SrAg4Sn2 (P42/mnm) / ML-r²SCAN / Re εr at 633 nm wavelength -6.5
TaGaAl2 (P4/mmm) / ML-r²SCAN / Re εr at 633 nm wavelength 7.6
CaFe3Si2 (P63/mmc) / ML-r²SCAN / Re εr at 633 nm wavelength -3.2
Sr3Ni2In3 intermetallic (#12) / ML-r²SCAN / Re εr at 633 nm wavelength -5.7
LaRhIrGe2 (I-4m2) / ML-r²SCAN / Re εr at 633 nm wavelength 3.6
BaCu8Si4 (I4/m) / ML-r²SCAN / Re εr at 633 nm wavelength -1.8
La2FeRuAs2O2 (#164) / ML-r²SCAN / Re εr at 633 nm wavelength 9.1
Ba8ZnGa3 intermetallic (#123) / ML-r²SCAN / Re εr at 633 nm wavelength -5.0
Sr2TiGaPt2 intermetallic (#15) / ML-r²SCAN / Re εr at 633 nm wavelength 1.0
V28In2Si5W11 (#14) / ML-r²SCAN / Re εr at 633 nm wavelength 1.2
CuPd6Ga intermetallic (#123) / ML-r²SCAN / Re εr at 633 nm wavelength -9.5
CaY2Ni intermetallic (#63) / ML-r²SCAN / Re εr at 633 nm wavelength -4.2